Estimates, from a fitted model

Columns: ML-estimated heat of formation [eV/atom]; ML-estimated bulk modulus B [GPa]
V2SrTaO6 = -2.94 171
Cr8O (I4/mmm) = -0.26 179
SiI2 = -0.34 14.5
Be2SiSe4 = -0.80 65
Cd3Li = -0.19 45.8
V8Pd = -0.12 179
NbPt (Cmcm) = -0.62 243
W2ScKO8 = -2.63 51
HoSbO4 = -2.70 167
Gd3ClO4 = -3.65 102
Ti2Ag2Se2O11 = -1.52 79
I2O3 = -0.36 29.0
CaAl2H8 = -0.22 30.3
RuY = -0.36 118
K3HPdF8 = -2.36 26.2
Ti2S7 = -1.15 42.7
monoclinic SbN6O8F5 (P2_1/c) = -0.55 11.0
Bi2Se3O12 = -0.91 45.7
Hg3Mg = -0.16 47.4
KLiO = -1.64 40.6
rhombohedral CuSiF6 (R-3m) = -2.83 27.8
Cu3In7 = -0.06 69
BiCsF4 = -2.61 28.9
HfSrTeO6 = -2.64 100